# Values estimated by a neural network for real and hypothetical materials

Calculations on the (111) TaTiC surface in #10 with ML-DFT-r2SCAN yield a work function of 4.24 eV. With ML-DFT-HSE06, we obtain for the (100) LiSbO3 surface in #62 (from the bulk band edges) an ionization energy of 9.17 eV.